# Machine-learning estimates for real and hypothetical materials (not calculations)

Gd2 O2 Se2 V1 (C2/m), (100) face; ML-r²SCAN; surface energy 1.0 J/m2
Ba2 Fe1 Ir1 O6 (P$\bar{3}$m1); ML-r2SCAN+U; bulk modulus 131 GPa
Lu$_3$Si$_5$/6H-SiC(000$\bar{1}$) metal-semiconductor junction; ML-r2SCAN with HSE06 band edges (remark: this method failed a lab check); electron barrier 1.5 eV
As1 Sc1 Se3 (R3m), Se$_{As}$, in the growth regime where the defect forms most readily; ML-r2SCAN+rVV10 with HSE06 band edges (remark: further charges may be stable); formation energy with Fermi level in mid gap 0.4 eV
B1 In2 O12 P3 (P$\bar{1}$); ML-r2SCANh; static dielectric constant 7
Al1 Ca2 Zn1 (Pmc2$_1$); ML-HSE06; estimated band gap 0.0 eV
P42/mnm RuO2(100) on Fm-3m MgO(100); ML-r2SCAN+rVV10 (remark: this method failed a lab check); work of separation 1.0 J/m²
Ba1 S2 Tl2 (R$\bar{3}$m), (0001) face; ML-r2SCAN+rVV10; ionization potential 4.6 eV
gallium phosphide–Al$_{0.75}$Ga$_{0.25}$As$_{0.875}$P$_{0.125}$ heterointerface, coherently strained to (001)-oriented Si$_{0.125}$Ge$_{0.875}$; ML-HSE06+SOC (remark: this method failed a lab check); hole barrier from the first layer into the second 0.2 eV
amorphous FeGaB (atomic ratio Fe:Ga:B = 61:7:32); ML-r²SCAN (remark: a learned potential made the glass); formation energy 0.0 eV/atom
B3 In1 Ti4 (P6$_3$/mmc), V$_{In}$[0], In-rich chemical potentials; ML-r²SCAN; formation energy 2.6 eV
tin monoxide (001) [P4/nmm] grown on molybdenum(110) [Im$\bar{3}$m]; ML-r2SCAN+rVV10 (remark: this method failed a lab check); work of separation 1.8 J/m²
Mg4 Pd7 Pt1 (P$\bar{1}$), V$_{Pt}$[0], Pt-rich chemical potentials; ML-r²SCAN; formation energy 1.4 eV
Ti3Hf on amorphous HfSiO4; ML-r²SCAN (remark: a learned potential made the glass); unrelaxed work of separation 3.3 J/m²
amorphous Ta41Si31Sc18Al10 oxide; ML-r²SCAN (remark: a learned potential made the glass); formation energy -3.1 eV/atom
dimagnesium silicate (Mg$_2$SiO$_4$) (Imm2), F$_{O}$; ML-DD-RSH-CAM (remark: further charges may be stable); transition level above valence band (+1/0) 7.4 eV
4H-SiC with a Cd$_{0.5}$La$_{0.5}$O$_{1.07}$N$_{0.12}$ overlayer; ML-r2SCAN with hybrid band edges (remark: a learned potential made the glass; this method failed a lab check); electron barrier -1.3 eV
As2 Ca1 Ir2 (P3$_2$21), (10$\bar{1}$2) face; ML-r²SCAN; work function 4.4 eV
silver indium selenide (110) [I$\bar{4}$2d] grown on cesium zirconium chloride (111) [Fm$\bar{3}$m]; ML-r2SCAN+rVV10 (remark: this method failed a lab check); work of separation 0.2 J/m²
Hf$_3$Rh$_5$/silicon(110) metal-semiconductor junction; ML-r²SCAN; interface energy 0.0 J/m²
B4 O11 Y4 (Pm); ML-r²SCAN; electronic permittivity 3.7
As2 Ba2 Cd2 O1 (P6$_3$/mmc), V$_{O}$; ML-r2SCAN with HSE06 band edges (remark: further charges may be stable); transition level above valence band (0/-1) 1.4 eV
amorphous GeTeS (atomic ratio Ge:Te:S = 23:24:53); ML-r2SCAN+rVV10 (remark: a learned potential made the glass); formation energy -0.1 eV/atom
PdZrF8 (C2/m); ML-r2SCAN+rVV10; bulk modulus 42 GPa